Machine-learning estimates, not calculations

* P-1 Bi4O7(010) on Fm-3m Li2S(111): estimated r2SCAN+rVV10 interface separation energy 0.9 J m⁻²
* CaO(001) (rock salt type) with a Ga(010) overlayer: estimated r2SCAN+rVV10 (remark: this method failed a lab check: a work of adhesion's change between two substrates) work of interfacial separation per unit area 0.68 J m⁻²
* Sc5Si3(10-10) on top of TiRu(111): estimated r2SCAN+rVV10 interface separation energy 4.3 J m⁻²
* R32 Ni3Se2(01-12) on P-3m1 CaMg2Bi2(0001): estimated r2SCAN+rVV10 (remark: this method failed a lab check: work of separation) interface separation energy 0.54 J m⁻²
* monoclinic MoO2(100) on top of CaGeN2(100): estimated r2SCAN+rVV10 (remark: this method failed a lab check: work of separation) interface separation energy 2.24 J m⁻²
* B-ended YB2(0001) (aluminium diboride type) with a Cu(111) overlayer: estimated r2SCAN+rVV10 (remark: this method has passed no lab check, and failed one on pairs that react) work of interfacial separation per unit area 4.51 J m⁻²
* TiRe(110) on top of MoSi2(101): estimated r2SCAN+rVV10 interface separation energy 4.92 J m⁻²
* NbTe4(111) on top of AgI(111)A: estimated r2SCAN+rVV10 (remark: this method failed a lab check: work of separation) interface separation energy 0.67 J m⁻²
* WC(10-10) on top of Ca2AsI(0001): estimated r2SCAN+rVV10 (remark: this method failed a lab check: work of separation) interface separation energy 0.37 J m⁻²
* SrMg2As2(0001) on top of Sr3As4(010): estimated r2SCAN+rVV10 interface separation energy 0.67 J m⁻²
* Hf5Ge3(0001) on top of ZrPtGe(001): estimated r2SCAN+rVV10 interface separation energy 3.92 J m⁻²
* Ta2N(10-10) on top of Er(10-10): estimated r2SCAN+rVV10 interface separation energy 3.52 J m⁻²